Estimates for ideal, clean interfaces

Crystal; Theory; Remark; Work of separation W_sep [J m-2]
P6/mmm ZrB2 (11-20) on Cmcm LaRh (010); ML-predicted r2SCAN+rVV10; -; 2.67
Fm-3m TaC (100) on Pm-3m BaMoO3 (110); ML-predicted r2SCAN+rVV10; -; 1.17
Im-3m Ir3Ge7 (110) on I4/mcm Mo5Si3 (110); ML-predicted r2SCAN+rVV10; -; 3.54
R-3m RbLuSe2(10-14) on Pnna BiNbO4(010); ML-predicted r2SCAN+rVV10; -; 0.5
Fm-3m Co2FeAl(111) on F-43m BeS(111)A; ML-predicted r2SCAN+rVV10; this method failed a lab check: work of separation; 2.1
I4/mcm Ta5Si3(110) on P-4m2 CdZnTe2(100) [zincblende (110)]; ML-predicted r2SCAN+rVV10; this method failed a lab check: work of separation; 2.02
P4/mmm FePt (100) on R-3m PtCoO2 (0001); ML-predicted r2SCAN+rVV10; -; 5.24
Pm-3m MgAu (111) on P2_1/m PbTi3O7 (001); ML-predicted r2SCAN+rVV10; this method failed a lab check: work of separation; 1.46